# Learned estimates of DFT results for possibly hypothetical materials (not calculations)

(110)-oriented MoBi2Se6 surface (Aea2, orthorhombic) by ML-r2SCAN meta-GGA => surface energy γ 0.16 J m-2
Sr3CaYSc3O10 (P-1) by ML-HSE06 hybrid DFT => electronic dielectric constant 3.72